Estimates, from a fitted model

For each compound: ML-estimated mean atomic volume [Å³/atom]; ML-estimated θ_D [K]; ML-estimated polycrystalline Young's modulus [GPa]; ML-estimated heat conductivity [W/(m K)]; ML-estimated temperature of fusion [kelvin]
HoNd2BrO4 = 17.60 308 105 2.5 2158
La2Cu2Ge (#127) = 22.8 228 66 8 1219
C2O2NBr = 17.90 179 12.3 3.1 340
InCo2 = 13.66 295 128 16 1281
As4V3 = 15.84 403 188 3.9 1518
CoAgC4O4 = 16.94 245 29.8 3.6 846
RbNiO2 = 16.41 278 64 3.5 1343
ScH12C6F2N4 = 9.86 339 21.9 2.4 481